Formula; Symmetry; System; Method; Remark; Result
Li2InTe3; C2/m; -; ML-r2SCAN+rVV10; -; bulk modulus 31 GPa
triclinic CoH12C14O6F2; P-1, #2; (001) surface; ML-r2SCAN+rVV10; -; ionization energy 4.7 eV
CaZrO3/PbTiO3 heterojunction, pseudomorphic on LaAlO3(001); -; -; an ML model of a dielectric-dependent hybrid with spin–orbit coupling; this method failed a lab check; hole barrier from the first layer into the second -1.6 eV
LaN0.14O1.29/ML MoSe2 interface; -; -; ML-r2SCAN with hybrid band edges; "a learned potential made the glass; this method failed a lab check"; electron barrier 2.8 eV
monoclinic Ni2GaAlMn2O8; C2/c, #15; -; ML-r2SCAN+U and HSE06; -; electronic permittivity 4.4
trigonal SnNi3Cu3S3; P-3m1, #164; -; ML-r2SCAN; -; bulk modulus 103 GPa
monoclinic Ga2AgLa2; C2/m, #12; -; ML-r2SCAN; -; estimated band gap 0.0 eV
trigonal GaZn2Mn3; P-3m1, #164; -; ML-r2SCAN; -; plasma frequency 4.8 eV
Sm2Ru2C3O13; Cm; Sm migration by the interstitial mechanism, charge: 2, path: the easiest; ML-r2SCAN on a learned potential's paths; -; migration barrier 1.7 eV
BaGe2P2; P42mc; Te on P's site; ML-r2SCAN with HSE06 band edges; further charges may be stable; transition level above valence band (+1/0) 1.2 eV
glassy WScOx (W:Sc = 75:25); -; -; ML-r2SCAN+rVV10; a learned potential made the glass; Young's modulus 44 GPa
Sc3In9Sn4As8; C2/m; -; ML-r2SCAN+rVV10; -; bulk modulus 53 GPa